According to ML-HSE06+SOC, the In₀.₆₈₇₅Ga₀.₃₁₂₅As₀.₃₇₅P₀.₆₂₅–InₓGa₁₋ₓAs (x = 0.75) heterointerface, (001) orientation, at the in-plane lattice constant of InP (remark: this method failed a lab check) has an E_c(In₀.₇₅Ga₀.₂₅As) - E_c(In₀.₆₈₇₅Ga₀.₃₁₂₅As₀.₃₇₅P₀.₆₂₅) of -0.3 eV.

At the ML-HSE06+SOC level, CdS0.6875Te0.3125/InAs0.6875P0.3125 on GaSb(001) (remark: this method failed a lab check) shows an E_c(InAs₀.₆₈₇₅P₀.₃₁₂₅) - E_c(CdS₀.₆₈₇₅Te₀.₃₁₂₅) of -0.3 eV.

According to ML-HSE06+SOC, the GaAs₁₋ₓSbₓ (x = 0.9375)–In₀.₁₂₅Ga₀.₈₇₅As₀.₈₁₂₅P₀.₁₈₇₅ heterointerface, (110) orientation, at the in-plane lattice constant of In₀.₈₇₅Ga₀.₁₂₅As₀.₁₈₇₅P₀.₈₁₂₅ (remark: this method failed a lab check) has an E_c(In₀.₁₂₅Ga₀.₈₇₅As₀.₈₁₂₅P₀.₁₈₇₅) - E_c(GaAs₀.₀₆₂₅Sb₀.₉₃₇₅) of -0.6 eV.

According to ML-HSE06+SOC, the In₀.₆₈₇₅Ga₀.₃₁₂₅As₀.₇₅P₀.₂₅–Al₀.₅Ga₀.₅As₀.₃₇₅Sb₀.₆₂₅ heterointerface, (001) orientation, at the in-plane lattice constant of GaAs (remark: this method failed a lab check) has an E_c(Al₀.₅Ga₀.₅As₀.₃₇₅Sb₀.₆₂₅) - E_c(In₀.₆₈₇₅Ga₀.₃₁₂₅As₀.₇₅P₀.₂₅) of 0.6 eV.